Surrogate-model predictions for possibly hypothetical materials (not simulated directly).

Calculations on La on Ca's site in CaBi2HfO6 (R3) (in the growth that favours it most) with ML-r²SCAN with HSE06 band edges (remark: further charges may be stable) yield a formation energy (E_F = E_g/2) of 0.33 eV.
Calculations on monolayer WSi2N4 on Td-MoTe2 with ML-r²SCAN+rVV10 yield a rigid work of separation of 0.27 J/m².
Calculations on In7OsAs8S32 (No. 5) with ML-DFT-r2SCAN yield a high-frequency dielectric constant of 6.04.
With ML-DFT-r2SCAN, we obtain for MgHfSn2 (No. 123) a plasma energy of 6.27 eV.